Estimated by a model fitted to DFT

1. Ti₃AlC(110) (Pm-3m) deposited on Ta₆S(001) (C2/c): ML-estimated r²SCAN+rVV10 work of separation 4.88 J/m²
2. P6/mmm NbAu2(10-10) on C2/m MnPS3(001): ML-estimated r²SCAN+rVV10 (remark: this method failed a lab check: work of separation) work of separation 2.04 J/m²
3. Li(110) (Im-3m) deposited on RbO(001) (Immm): ML-estimated r²SCAN+rVV10 (remark: this method failed a lab check: work of separation) work of separation 0.15 J/m²
4. Al(111)/KBr(110) interface: ML-estimated r²SCAN+rVV10 (remark: this method failed a lab check: a work of adhesion's change between two substrates) work of separation 0.32 J/m²